# Machine-learning estimates for possibly hypothetical materials

Formula; Theory; Remark; Electron barrier [eV]
BaMgF₄(010) (Cmc2₁) with a NbN(100) (Fm3̄m) overlayer; ML-r2SCAN+rVV10 with HSE06 band edges; this method failed a lab check; 1.6
ZnSe(111)A (F4̄3m) with a ZrTe₂(0001) (P3̄m1) overlayer; ML-r2SCAN+rVV10 with HSE06 band edges; this method failed a lab check; 2.1
Cu₂ZnGeTe₄(001) (I4̄) with a Sn(101) (I4₁/amd) overlayer; ML-r2SCAN+rVV10 with HSE06 band edges; this method failed a lab check; 0.1
Sb₂S₃(100) (Pnma) with a TmIn₃(111) (Pm3̄m) overlayer; ML-r2SCAN+rVV10 with HSE06 band edges; "this method failed a lab check; 4f levels left out"; 0.4
Rb₂Se(111) (Fm3̄m) with a LaCu₂(0001) (P6/mmm) overlayer; ML-r2SCAN+rVV10 with HSE06 band edges; this method failed a lab check; 0.5
Sb₂Se₃(100) (Pnma) with a Nb₃B₄(101) (Immm) overlayer; ML-r2SCAN+rVV10 with HSE06 band edges; this method failed a lab check; 0.6
Pbcn Mo2C(010) on Pnma SrTa2O6(001); ML-r2SCAN+rVV10 with HSE06 band edges; this method failed a lab check; 0.7
AlP(110) (F4̄3m) with an Al(100) (Fm3̄m) overlayer; ML-r2SCAN+rVV10 with HSE06 band edges; this method failed a lab check; 0.6
Fm-3m Au(111) on I4/mmm Na4OI2(001); ML-r2SCAN+rVV10 with HSE06 band edges; this method failed a lab check; 2.3
Cmcm Pd3S(001) on Fddd Sc2Te3(001); ML-r2SCAN+rVV10 with HSE06 band edges; this method failed a lab check; 0.3
SiB₃(110) (Imma) with a NbSe₂(0001) (P6₃/mmc) overlayer; ML-r2SCAN+rVV10 with HSE06 band edges; this method failed a lab check; 1.1
Gd₂Sn₂O₇(110) (Fd3̄m) with an YPt₃(110) (Pm3̄m) overlayer; ML-r2SCAN+rVV10 with HSE06 band edges; "this method failed a lab check; 4f levels left out"; 1.3
YN(100) (Fm3̄m) with a W(111) (Pm3̄n) overlayer; ML-r2SCAN+rVV10 with HSE06 band edges; this method failed a lab check; -0.2
I4/mmm In(101) on P-3m1 Ge2Sb2Te5(0001); ML-r2SCAN+rVV10 with HSE06 band edges; this method failed a lab check; -0.1
AgCuS(001) (Cmcm) with a CoSi₂(111) (Fm3̄m) overlayer; ML-r2SCAN+rVV10 with HSE06 band edges; this method failed a lab check; 0.8
LaCuOS(102) (P4/nmm) with an YGe₃(010) (Cmcm) overlayer; ML-r2SCAN+rVV10 with HSE06 band edges; this method failed a lab check; 1.0
AlN(112̄0) (P6₃mc) with a Hf(101̄1) (P6₃/mmc) overlayer; ML-r2SCAN+rVV10 with HSE06 band edges; this method failed a lab check; 2.4
La₂O₃(110) (Ia3̄) with a NiS(112̄0) (R3m) overlayer; ML-r2SCAN+rVV10 with HSE06 band edges; this method failed a lab check; 2.8
BiOF(001) (P4/nmm) with a Ti₅Se₄(100) (I4/m) overlayer; ML-r2SCAN+rVV10 with HSE06 band edges; this method failed a lab check; 0.2
I4/m Ti5Te4(110) on Fm-3m Mg2Ge(110); ML-r2SCAN+rVV10 with HSE06 band edges; this method failed a lab check; 0.2
Li₃Sb(110) (Fm3̄m) with a MnBi(101̄0) (P6₃/mmc) overlayer; ML-r2SCAN+rVV10 with HSE06 band edges; this method failed a lab check; 0.5
MgO(100) (Fm3̄m) with a TiSi(210) (Pnma) overlayer, lattice match 2; ML-r2SCAN+rVV10 with HSE06 band edges; this method failed a lab check; 3.2
In₂S₃(001) (I4₁/amd) with a NbSb₂(201̄) (C2/m) overlayer; ML-r2SCAN+rVV10 with HSE06 band edges; this method failed a lab check; 0.2
Dy₂O₃(110) (Ia3̄) with a NiSi(111) (Pnma) overlayer; ML-r2SCAN+rVV10 with HSE06 band edges; "this method failed a lab check; 4f levels left out"; 1.8